Machine-learning estimates, not calculations

| Crystal | Space group | System | Theory | Migration barrier [eV] |
|---|---|---|---|---|
| 4H-SiC | No. 186 | vacancy-mediated niobium diffusion on the silicon sublattice, q = -1 | surrogate r2SCAN | 4.43 |
| polar orthorhombic HfO2 | No. 29 | diffusion of interstitial chromium, q = +2 | estimated r2SCAN | 2.78 |
| ZnO | P63mc | P migration by the interstitial mechanism, wurtzite, charge -1 | surrogate HSE06 | 1.17 |
| zinc-blende AlAs | No. 216 | diffusion of interstitial nitrogen, q = -3 | ML-HSE06 | 1.72 |